stack of two ThTe3 monolayers
functional: ML-r2SCAN+rVV10
remark: this method failed a lab check
W_sep: 0.294 J/m2

stack of two GeSbS monolayers
functional: ML-r2SCAN+rVV10
remark: this method failed a lab check
W_sep: 0.284 J/m2

stack of two CrAgP2S6 monolayers
functional: ML-r2SCAN+rVV10
remark: this method failed a lab check
W_sep: 0.252 J/m2

stack of two Ti2PS2 monolayers
functional: ML-r2SCAN+rVV10
remark: this method failed a lab check
W_sep: 0.371 J/m2

stack of two CrZr2S4 monolayers
functional: ML-r2SCAN+rVV10
remark: this method failed a lab check
W_sep: 0.354 J/m2

stack of two ZnGeTe3 monolayers
functional: ML-r2SCAN+rVV10
remark: this method failed a lab check
W_sep: 0.298 J/m2

stack of two FeGa2Se4 monolayers
functional: ML-r2SCAN+rVV10
remark: this method failed a lab check
W_sep: 0.261 J/m2

stack of two GaGeTe monolayers
functional: ML-r2SCAN+rVV10
remark: this method failed a lab check
W_sep: 0.251 J/m2

stack of two ZrPtSe4 monolayers
functional: ML-r2SCAN+rVV10
remark: this method failed a lab check
W_sep: 0.321 J/m2

stack of two NbTe4Pd monolayers
functional: ML-r2SCAN+rVV10
remark: this method failed a lab check
W_sep: 0.388 J/m2

stack of two La2Te2S monolayers
functional: ML-r2SCAN+rVV10
remark: this method failed a lab check
W_sep: 0.290 J/m2

stack of two Zr5As2Se4 monolayers
functional: ML-r2SCAN+rVV10
remark: this method failed a lab check
W_sep: 0.382 J/m2

stack of two Nb2NiS6 monolayers
functional: ML-r2SCAN+rVV10
remark: this method failed a lab check
W_sep: 0.340 J/m2

stack of two Ca(OH)2 monolayers
functional: ML-r2SCAN+rVV10
remark: this method failed a lab check
W_sep: 0.461 J/m2

stack of two WAg2S4 monolayers
functional: ML-r2SCAN+rVV10
remark: this method failed a lab check
W_sep: 0.235 J/m2

stack of two CaCu3Cl2(OH)6 monolayers
functional: ML-r2SCAN+rVV10
remark: this method failed a lab check
W_sep: 0.730 J/m2